Machine-learning estimates, not calculations

| Compound | Functional | Remark | Work of separation [J/m²] |
|---|---|---|---|
| ZrSiSe(001) [P4/nmm]/ZrPtGe(101) [Pnma] junction | estimated r2SCAN+rVV10 | - | 1.13 |
| Tm(0001) [P6_3/mmc]/FeP2(010) [Pnnm] junction | estimated r2SCAN+rVV10 | this method failed a lab check: work of separation | 3.66 |
| F-43m ZnTe(110) on R-3 Ba2BiSbO6(0001) | estimated r2SCAN+rVV10 | - | 0.4 |
| Tc(10-10) [P6_3/mmc]/SrAg5(11-21) [P6/mmm] junction | estimated r2SCAN+rVV10 | - | 2.6 |
| Ti8Se3(001) [C2/m]/NbSb2(001) [C2/m] junction | estimated r2SCAN+rVV10 | - | 2.77 |
| Mo5Ge3(101) [I4/mcm]/Ti2O3(01-12) [R-3c] junction | estimated r2SCAN+rVV10 | - | 2.31 |
| Ce(111) on WB(112) (α-MoB structure) | estimated r2SCAN+rVV10 | this method has passed no lab check, and failed one on pairs that react | 3.49 |
| VP(10-10) [P6_3/mmc]/OsSi(100) [P2_13] junction | estimated r2SCAN+rVV10 | this method failed a lab check: work of separation | 3.06 |
| P41212 Ti5Si4(100) on Pm-3m CoGa(111) | estimated r2SCAN+rVV10 | - | 4.83 |
| Fm-3m Na2Se(111) on P4/nmm LaCuOS(102) | estimated r2SCAN+rVV10 | - | 0.44 |
| Rh(001)–TaC(001) interface | estimated r2SCAN+rVV10 | this method has passed no lab check, and failed one on pairs that react | 4.05 |
| FeNi(001) [P4/mmm]/Cr3Si(110) [Pm-3n] junction | estimated r2SCAN+rVV10 | - | 6.09 |
| BaTiO3(110) [P4mm]/Ca3Ti2O7(100) [Cmc2_1] junction | estimated r2SCAN+rVV10 | - | 0.73 |
| Nb4O5(100) [P4_2/nmc]/ZrRh3(110) [Pm-3m] junction | estimated r2SCAN+rVV10 | - | 4.28 |
| ZnS(111)B [F-43m]/BaZnOS(001) [Cmcm] junction | estimated r2SCAN+rVV10 | - | 0.62 |
| NbRh3(110) [Pm-3m]/Ru7B3(11-20) [P6_3mc] junction | estimated r2SCAN+rVV10 | - | 5.08 |
| NiMnSb(110) [F-43m]/Ni3Se2(10-11) [R32] junction | estimated r2SCAN+rVV10 | - | 1.5 |
| PdTe(10-10) [P6_3/mmc]/YGe3(021) [Cmcm] junction | estimated r2SCAN+rVV10 | - | 1.19 |
| PtGe2(110) [Pnnm]/Ba3SnO(100) [Pm-3m] junction | estimated r2SCAN+rVV10 | - | 1.66 |
| Ru4Si3(001) [Pnma]/Bi2SiO5(110) [Cmc2_1] junction | estimated r2SCAN+rVV10 | this method failed a lab check: work of separation | 2.07 |
| Mo2GaC(0001) [P6_3/mmc]/Hf(10-10) [P6_3/mmc] junction | estimated r2SCAN+rVV10 | - | 4.91 |
| Sr(10-10) [P6_3/mmc]/RhSi(110) [P2_13] junction | estimated r2SCAN+rVV10 | - | 2.22 |
| Hf(10-10) [P6_3/mmc]/YPtSb(100) [F-43m] junction | estimated r2SCAN+rVV10 | this method failed a lab check: work of separation | 2.58 |
| Ca3AsN(110) [Pnma]/BP(111)B [F-43m] junction | estimated r2SCAN+rVV10 | - | 1.48 |